{"compound": "DyCoIrO6", "space_group": "P312", "method": "ML-r2SCAN+U shifted to the HSE06 gap", "ordinary refractive index at 589 nm": 3.73}
{"compound": "NiV2O6", "space_group": "P-31m", "method": "ML-r2SCAN+U shifted to the HSE06 gap", "ordinary refractive index at 589 nm": 3.44}
{"compound": "Sb3SF4Cl3", "space_group": "P3m1", "method": "ML-r2SCAN+rVV10 shifted to the HSE06 gap", "ordinary refractive index at 589 nm": 2.22}
{"compound": "LiNbMoO6", "space_group": "P3", "method": "ML-r2SCAN shifted to the HSE06 gap", "ordinary refractive index at 589 nm": 2.33}
{"compound": "RbScSe4", "space_group": "P4/nbm", "method": "ML-r2SCAN+rVV10 shifted to the HSE06 gap", "ordinary refractive index at 589 nm": 3.59}
{"compound": "BaY2SnO6", "space_group": "R3", "method": "ML-r2SCAN shifted to the HSE06 gap", "ordinary refractive index at 589 nm": 1.96}
{"compound": "RbLu(SO4)2", "space_group": "R-3", "method": "ML-r2SCAN shifted to the HSE06 gap", "ordinary refractive index at 589 nm": 1.60}
{"compound": "HgCsSeCl", "space_group": "P3m1", "method": "ML-r2SCAN+rVV10 shifted to the HSE06 gap", "ordinary refractive index at 589 nm": 2.22}
{"compound": "AcWN3", "space_group": "R3c", "method": "ML-r2SCAN shifted to the HSE06 gap", "ordinary refractive index at 589 nm": 3.78}
{"compound": "MgGa4As4S", "space_group": "R3m", "method": "ML-r2SCAN shifted to the HSE06 gap", "ordinary refractive index at 589 nm": 3.40}
{"compound": "RbKCd2Te2", "space_group": "P31m", "method": "ML-r2SCAN+rVV10 shifted to the HSE06 gap", "ordinary refractive index at 589 nm": 2.95}
{"compound": "Mg4SnGe", "space_group": "P4/mmm", "method": "ML-r2SCAN shifted to the HSE06 gap", "ordinary refractive index at 589 nm": 5.01}